Rough figures, taken from calculations and perturbed at random

- wurtzite GaN, S substituting for N paired with interstitial H: approximate HSE06 E_B (neutral) 1.77 eV
- monoclinic HfO2, Ca on Hf's site next to N on O's site: approximate HSE06 (remark: the host may rearrange around Ca_Hf(0)) binding energy for all-neutral constituents 2.38 eV
- cubic GaAs, Se_As-Sn_Ga pair: approximate HSE06 binding energy for all-neutral constituents -0.03 eV
- monoclinic ZrO2, nearest-neighbor pair of an extra, interstitial H atom and a F_i interstitial: approximate HSE06 (remark: F_i–H_i can rearrange into a lower defect; the host may rearrange around F_i(0); F_i can rearrange into a lower defect) binding energy (positive if they attract) (between neutral defects) 3.88 eV
- silicon, Bi atom occupying a Si site next to a Sb atom occupying a Si site: approximate HSE06 binding energy of the neutral pair -0.21 eV
- 4H-SiC, complex of P at a site normally held by Si and one Sc atom in place of a host Si atom at nearest-neighbour separation: approximate HSE06 fixed-charge binding energy (q = +1) 0.02 eV
- zinc-blende CdTe, nearest-neighbor pair of a tellurium vacancy and phosphorus at a tellurium site: approximate HSE06 binding energy of the neutral pair 1.94 eV
- HfZrO4 [Pc], Ti_Hf-Y_Zr complex, an ordered alloy: approximate HSE06 stabilization energy of the pair in Ti_Hf(-2) + Y_Zr(-1) → Ti_Hf–Y_Zr(-3) -0.25 eV
- bixbyite In2O3 [Ia-3], nearest-neighbor pair of a vacant indium site and zinc at an indium site: approximate HSE06 (remark: the host may rearrange around Zn_In–v_In(+2); the host may rearrange around Zn_In(+1); v_In(+2) can rearrange into a lower defect; the host may rearrange around v_In(+2)) binding energy (Fermi level at the host's own trapped hole's level) 0.39 eV
- diamond-cubic Ge [Fd-3m], C_Ge-P_Ge pair: approximate HSE06 binding energy (positive if they attract) (C_Ge(0) + P_Ge(+1) + 2 e⁻ → C_Ge–P_Ge(-1)) -0.01 eV
- α-Al2O3, substitutional N on the O sublattice paired with N replacing an O atom: approximate HSE06 neutral binding energy 0.94 eV
- alpha-quartz SiO2, N substituting for O next to S replacing an O atom: approximate HSE06 reaction energy gain for N_O(0) + S_O(0) → N_O–S_O(0) 0.36 eV